Estimated by a model fitted to DFT

formula  symmetry  system  method  remark  result
4H-CSi  P6₃mc  diffusion of carbon-site bismuth via carbon vacancies, q = +1  ML-predicted r²SCAN  -  migration barrier 5.66 eV
HfO₄Zr  Pc  calcium–phosphorus defect pair (Ca_Zr–P_O), an ordered alloy  estimated HSE06  shallow levels aren't counted  E(+5/+3) - E_VBM 1.66 eV
Ge  -  boron–oxygen defect pair (B_Ge–O_Ge)  ML-HSE06  -  E_b (positive if bound) for neutral defects 0.73 eV
Si  -  chlorine–lithium defect pair (Clᵢ–Liᵢ)  surrogate HSE06  -  E_b (positive if bound) for Clᵢ• + Liᵢ• → (Clᵢ-Liᵢ)•• -0.04 eV
cubic diamond (C)  -  chlorine–antimony defect pair (Cl_C–Sb_C)  ML-HSE06  -  E_b (positive if bound) for Cl_C′′ + Sb_C• + e⁻ → (Cl_C-Sb_C)′′ 4.81 eV
rutile GeO₂  P4₂/mnm  diffusion of oxygen-site tellurium via oxygen vacancies, q = 0  estimated r²SCAN  -  migration barrier 3.84 eV
alpha-quartz O₂Si  P3₂21  copper–strontium defect pair (Cu_Si–Sr_Si)  ML-estimated HSE06  -  E_b (positive if bound) for Cu_Si′ + Sr_Si× → (Cu_Si-Sr_Si)′ 2.56 eV
hexagonal La₂O₃  P3̄m1  interstitial palladium diffusion, q = +2  estimated HSE06  -  migration barrier 1.49 eV
rhombohedral AlLaO₃  R3̄c  cadmium–nitrogen defect pair (Cd_La–N_O)  estimated HSE06  -  E_b (positive if bound) for Cd_La• + N_O•••• + h⁺ → (Cd_La-N_O)•••••• 1.21 eV
fluorite CaF₂  -  hafnium–titanium defect pair (Hf_Ca–Ti_Ca)  ML-predicted HSE06  shallow levels aren't counted  E(+1/0) - E_VBM 7.99 eV
TeZn  -  iodine–carbon defect pair (I_Te–Cᵢ)  estimated HSE06  -  E_b (positive if bound) for I_Te• + Cᵢ′ → (I_Te-Cᵢ)× 0.75 eV
GaInO₄Zn  P2/m  phosphorus–tantalum defect pair (P_In–Ta_In), an ordered alloy  estimated HSE06  -  E_b (positive if bound) for neutral defects 0.48 eV
cubic O₃Y₂  Ia3̄  arsenic–magnesium defect pair (As_O–Mg_Y)  surrogate HSE06  shallow levels aren't counted  E(0/-1) - E_VBM 2.88 eV
ferroelectric orthorhombic HfO₂  -  iron–titanium defect pair (Fe_Hf–Ti_Hf)  estimated HSE06  -  E_b (positive if bound) for Fermi level at the host's own trapped hole's level -0.1 eV
GaN  -  carbon–fluorine defect pair (C_N–Fᵢ)  surrogate HSE06  -  E_b (positive if bound) for C_N••• + Fᵢ• → (C_N-Fᵢ)•••• 3.24 eV
rutile O₂Sn  P4₂/mnm  strontium–fluorine defect pair (Sr_Sn–Fᵢ)  ML-HSE06  -  E_b (positive if bound) for Fermi energy at the conduction band edge -0.16 eV
alpha-Al2O3  R-3c  C on Al's site next to Ta on Al's site  estimated HSE06  shallow levels aren't counted  E_CBM - E(-3/-4) 0.72 eV
O₄SiZr  I4₁/amd  carbon–molybdenum defect pair (C_Zr–Mo_Zr)  ML-predicted HSE06  shallow levels aren't counted  E(-1/-2) - E_VBM 4.62 eV
c-In₂O₃  -  vacancy–fluorine defect pair (v_O–Fᵢ)  ML-predicted HSE06  -  E_b (positive if bound) for v_O•• + Fᵢ′ → (v_O-Fᵢ)• 1.51 eV
tungstenite (S₂W)  P6₃/mmc  scandium–yttrium defect pair (Sc_W–Y_W)  estimated HSE06  shallow levels aren't counted  E(-1/-2) - E_VBM 0.78 eV
monoclinic ZrO2  P21/c  Mg on Zr's site next to interstitial vanadium (V, which isn't a vacancy)  ML-predicted HSE06  shallow levels aren't counted  E(0/-1) - E_VBM 3.75 eV
GaSb  -  tantalum–titanium defect pair (Ta_Ga–Ti_Ga)  ML-predicted HSE06  -  E_b (positive if bound) for Ta_Ga× + Ti_Ga• → (Ta_Ga-Ti_Ga)• 0.07 eV
cubic scandium sesquioxide  -  complex formed by a sodium-on-scandium substitution and a beryllium-on-scandium substitution  ML-estimated HSE06  -  E_b (positive if bound) for Be_Sc′ + Na_Sc′′ → (Be_Sc-Na_Sc)′′′ -0.19 eV
InP  -  germanium–tantalum defect pair (Ge_In–Ta_In)  ML-estimated HSE06  shallow levels aren't counted  E(+2/+1) - E_VBM 0.91 eV